Estimated by a model fitted to DFT

* wurtzite ZnO, nearest-neighbor pair of Ge on the Zn site and B replacing a Zn atom: ML-predicted HSE06 reaction energy gain for B_Zn(+1) + Ge_Zn(0) → B_Zn–Ge_Zn(+1) 0.38 eV
* zinc-blende GaSb, Si occupying one Sb site and an extra Fe atom between lattice sites on neighbouring sites: estimated HSE06 (remark: shallow levels aren't counted) transition level for 0/-1 relative to the VBM 0.55 eV
* 4H-SiC, first-neighbour pair formed by Zn at a site normally held by Si and one C atom in place of a host Si atom: ML-predicted HSE06 (remark: shallow levels aren't counted) -1/-2 level relative to the VBM 1.3 eV
* monoclinic Ga2O3, one Na atom in place of a host Ga atom as a nearest neighbour of the Be_Ga substitutional defect: ML-estimated HSE06 fixed-charge binding energy for Be_Ga(0) + Na_Ga(+1) → Be_Ga–Na_Ga(+1) 1.24 eV
* ZrO2, Ag on interstitial sites in charge state 0, tetragonal: ML-predicted r2SCAN long-range migration barrier 1.47 eV
* β-Si3N4 [P63/m], Zr on Si's site next to interstitial vanadium (V, which isn't a vacancy): ML-predicted DFT-HSE06 binding energy (positive if they attract) (Zr_Si(0) + vanadium_i(0) → Zr_Si–vanadium_i(0)) 1.11 eV
* Ti, Sr_Ti–V_Ti complex, hcp: ML-r2SCAN kinetic barrier to long-range diffusion 1.04 eV
* polar orthorhombic HfO2, O interstitial adjacent to substitutional Br on the O site: surrogate HSE06 binding energy (positive if they attract) (Br_O(+1) + O_i(0) → Br_O–O_i(+1)) 0.39 eV
* bixbyite In2O3, nearest-neighbour pair of Ba occupying one In site and a single Ga atom replacing In: ML-HSE06 binding energy of the pair in charge state +1 0.72 eV
* α-Al2O3, interstitially diffusing Mo in the 0 charge state: ML-estimated r2SCAN migration energy 2.54 eV
* 2H-AlN, Ca on Al's site next to interstitial Al: ML-estimated HSE06 (remark: shallow levels aren't counted) ε(+2/0) − E_V 4.41 eV
* silicon, Al_Si-Bi_Si pair: estimated HSE06 reaction energy gain for Al_Si(-1) + Bi_Si(+1) → Al_Si–Bi_Si(0) 0.67 eV
* ceria (CeO2) [Fm-3m], C_Ce-Cu_Ce complex: ML-HSE06 stabilization energy of the pair in C_Ce(+3) + Cu_Ce(+1) → C_Ce–Cu_Ce(+4) 0.98 eV
* zinc-blende CdTe, nearest-neighbor pair of I on the Te site and a Br atom occupying a Te site: ML-estimated HSE06 (remark: shallow levels aren't counted) ε(+2/0) above the valence band maximum 1.46 eV
* zinc-blende ZnS [F-43m], nearest-neighbour pair of F occupying one S site and a single P atom replacing S: ML-HSE06 binding energy with the Fermi level at the valence band's top -0.1 eV
* SnO2 [P42/mnm], mobile interstitial Pt with charge +4, rutile: ML-HSE06 migration barrier 1.83 eV
* diamond, Sn on C's site next to interstitial N: estimated HSE06 (remark: shallow levels aren't counted) 0/-1 ionization level above the VBM 3.13 eV
* wurtzite GaN, Ag on Ga's site next to Mn on Ga's site: ML-estimated HSE06 binding energy of the complex formed via Ag_Ga(0) + Mn_Ga(+2) → Ag_Ga–Mn_Ga(+2) 0.51 eV
* bixbyite Y2O3, nearest-neighbor pair of substitutional Si on the Y sublattice and a Mg_Y substitution: estimated HSE06 equilibrium binding energy at mid-gap 0.6 eV
* α-quartz SiO2, Be on Si's site next to C on Si's site: surrogate HSE06 binding energy of the pair in charge state 0 1.17 eV
* rhombohedral LaAlO3, single Zn atom replacing La with Mn substituting for La as its nearest neighbour: estimated HSE06 binding energy (positive if they attract) (between neutral defects) 1.06 eV
* zinc-blende ZnSe, interstitially diffusing P, q = -1: surrogate r2SCAN energy barrier for diffusion (excluding formation) 0.83 eV
* cubic BAs [F-43m], Ti atom occupying a B site next to a V_B vacancy: ML-HSE06 fixed-charge binding energy (q = +1) 0.68 eV
* hafnon, HfSiO4, magnesium replacing a hafnium atom paired with substitutional titanium on the hafnium sublattice: surrogate HSE06 (remark: shallow levels aren't counted) +1/0 charge-state transition energy above the VBM 0.3 eV